# Surrogate-model predictions (not simulated directly)

At the ML-r²SCAN level, K$_2$Rb$_2$Pu$_3$Np$_3$Fe$_2$O$_{24}$ (No. 4) shows an effective mass of electrons of 7.7 mₑ.
At the ML-r2SCAN+rVV10 level, C$_{15}$H$_9$Cl$_2$YO$_3$ (No. 2) shows an effective mass of electrons of 5.9 mₑ.
At the ML-r2SCAN+rVV10 level, Np(HCl$_2$)Cl$_4$ (No. 2) shows an effective mass of electrons of 17.9 mₑ.
At the ML-r²SCAN level, MnO(PO4) (P21/c) shows an effective mass of electrons of 2.12 mₑ.